| formula | space group | system | theory | formation energy [eV] |
|---|---|---|---|---|
| W2CP | P63/mmc, no. 194 | neutral missing C atom (v_C), μ_C at the C-rich limit | ML-DFT-r2SCAN | 0.53 |
| Mg7Cd3Se2S8 | P3m1 | neutral S vacancy, S-rich | ML-r2SCAN+rVV10 | 3.28 |
| CuCoPO4 | Cc, no. 9 | neutral missing O atom (v_O), μ_O at the O-rich limit | ML-r2SCAN+U | 4.05 |
| Ti4B5Zn | P4/m | neutral Zn vacancy, Zn-rich | ML-DFT-r2SCAN | 2.10 |